orthorhombic TmAlO3 by ML-r2SCAN (remark: 4f moments left out) → total magnetic moment per atom 0.000 μ_B/atom
Y2Al9Ag8 (Immm) by ML-r2SCAN → Im ε_inter at ħω = 5 eV 4.45
TaAl4 (I4/m) by ML-r2SCAN → optical reflectivity R at 633 nm 56.7 %
Ag2CdSiS4 (I-42m) by ML-r2SCAN+rVV10 shifted to the HSE06 gap → no(589 nm) 2.53
ScCo2Sn2 (Pmmn) by ML-r2SCAN → Fermi velocity vF (rms) 3.18 ×10⁵ m/s
Gd4NSe3Br3 (P63mc) by ML-r2SCAN → average ħω_LO 27.2 meV
Sc4CuCsPt2 (R-3m) by ML-r2SCAN → ε′(633 nm) -2.5
Cu2Si (C2/m) by ML-r2SCAN → maximum phonon frequency 369 cm^-1
SnZr2S4 (Cmcm) by ML-r2SCAN → crystal density 4.60 g/cm^3
Hf2Pd2AlSb (I-42d) by ML-r2SCAN → largest thickness-shear coupling k² 0.4 %
Co2FeGe2 (C2/m) by ML-r2SCAN → figure of merit ρ0λ 18.7 ×10⁻¹⁶ Ω m²
Be2Ga3BO8 (R3) by ML-r2SCAN → C33 308 GPa
tetragonal Bi2OS2 (001) on rhombohedral Sb2Te2Se (0001) by ML-r2SCAN+rVV10 with HSE06 band edges → conduction band discontinuity ΔEc (positive if higher in Bi2OS2) 0.08 eV
GdTeO4Cl (C2/m) by ML-r2SCAN shifted to the HSE06 gap → refractive-index anisotropy at 589 nm 0.127
Gd8TeS3O24 (P321) by ML-r2SCAN → mh* (∥ c) 9.2 m0
SrEr2ZnO5 (Pnma) by ML-r2SCAN → C11 253 GPa